Estimates, from a fitted model

For each compound: ML-estimated polycrystalline Young's modulus [GPa]; ML-estimated formation enthalpy [eV/atom]
Ti0.39W0.61C (titanium tungsten carbide) (Fm-3m, #225): 513 -0.50
intermetallic Ir0.97Ti0.03: 518 -0.04
Al3CO: 238 -1.19
Er0.667Yb0.667Lu0.6003Pr0.0667Si2O7: 190 -3.54
intermetallic AlVCo: 215 -0.37
P0.92Ni0.08: 107 -0.18
Eu8C4Br9N7: 38.0 -1.58
Y2Lu2Er2Ge6O21: 156 -2.92
LuCo: 124 -0.27
Sc3Nb2C3N2: 363 -1.27
CrGeRh2 (Fmmm): 215 -0.44
Nd2Ti2S2O5 (I4/mmm): 159 -3.17
Ho3Nb0.99Ta0.01O7 (holmium niobium tantalum oxide): 200 -3.66
CsInO2 (cesium indium oxide): 69 -1.77
Cs2CoO2 (cesium cobalt oxide): 28.6 -1.39
intermetallic Ta0.3102Hf0.0198Fe0.22Al0.45: 262 -0.36
Lu2C2O7: 137 -2.72
MoFeTa (Im-3m): 269 -0.12
intermetallic Yb0.8Fe0.1896Co6.1304W0.88: 214 -0.06
Gd2Mn2O7 (gadolinium manganese oxide): 247 -2.88
Hf6Ni16Si7 (hafnium nickel silicide): 247 -0.76
Co0.52Al0.48B2 (cobalt aluminum boride): 353 -0.29
Sc2C4V3N: 359 -0.88
intermetallic PrPt2In: 106 -0.88
V2.4GaFe0.6: 207 -0.27
intermetallic Nb9.9Pd3.1: 213 -0.18
FeGeCu2: 155 -0.01
Co0.3Ni0.7Si: 222 -0.46
Ni3.76Ge0.24N0.86: 206 -0.08
intermetallic Ta0.59Fe0.41: 261 -0.12
MoNbV0.75Co0.25: 193 -0.11
ZrHfNbTiWC5 (Fm-3m, #225): 452 -0.79